glassy (In2O3)0.74(La2O3)0.26 was studied in ML-r2SCAN+rVV10 (remark: a learned potential made the glass), where its Young's modulus of elasticity equals 95 GPa.
ZnMgGeO4 (Imma, orthorhombic) was studied in ML-r2SCAN, where its effective mass of electrons equals 0.31 m0.
TiSi2/AlGaN2(000-1) was studied in ML-r2SCAN with HSE06 band edges (remark: this method failed a lab check), where its Schottky barrier height for electrons equals 1.40 eV.
LaBPt (P4/nmm, tetragonal) was studied in ML-r2SCAN, where its modulus of elasticity in shear equals 29.2 GPa.
Within ML-r2SCAN, a dilute Sb impurity in alpha-Ta is found to have an enthalpy of solution from the pure element of -0.46 eV.
Sr6Ga7BIr5 (R3, rhombohedral) was studied in ML-LDA, where its modulus of elasticity in shear equals 31.2 GPa.
Within ML-r2SCAN with HSE06's shift, glassy Ga27As26Te47 (at.%) (remark: a learned potential made the glass; this method failed a lab check) is found to have a predicted Tauc bandgap E_g of 0.86 eV.
amorphous HfO2 covered by crystalline W3Rh, with 7 O/nm² at the interface was studied in ML-r2SCAN (remark: a learned potential made the glass), where its unrelaxed work of separation equals 2.36 J/m².
Diffusion of interstitial silicon in DyCsSiS4 (P212121, orthorhombic) (ion charge: 2, path: the easiest) was studied in ML-r2SCAN+rVV10 on a learned potential's paths, where its migration barrier equals 0.72 eV.
glassy Sr14Sb43Te27Se16 (at.%) was studied in ML-r2SCAN with HSE06's shift (remark: a learned potential made the glass; this method failed a lab check), where its predicted Tauc bandgap E_g equals 0.85 eV.
A (10-17)-oriented surface of intermetallic Rh3Ga5 (R-3m, rhombohedral) was studied in ML-r2SCAN, where its surface formation energy equals 1.19 J/m².
Cu2ZnSrKCs2F13 (P-1, triclinic) was studied in ML-r2SCAN, where its predicted band gap equals 1.18 eV.